Properties predicted by machine learning for possibly hypothetical materials

Compound & Symmetry & Method & Remark & Result \\
\hline
Y$_4$Ir$_2$Zn$_5$ & P2/m & ML-r2SCAN meta-GGA & - & E$_f$ -0.52 eV atom⁻¹ \\
AlAs$_{1-x}$P$_x$ (x = 0.6875)/Zn$_x$Mg$_{1-x}$Se (x = 0.9375) interface, coherently strained to (110)-oriented GaAs & - & ML-HSE06 + SOC & this method failed a lab check & barrier height for electrons going from AlAs$_{0.3125}$P$_{0.6875}$ to Zn$_{0.9375}$Mg$_{0.0625}$Se 0.04 eV \\
LaTa/a-ZrO$_2$ & - & ML-r2SCAN meta-GGA & a learned potential made the glass; this method failed a lab check & metal gate effective work function 3.57 eV \\
Bi2BeV2O9 & Cmc21 & ML-HSE06 hybrid DFT & - & predicted VBM–CBM gap 3.26 eV \\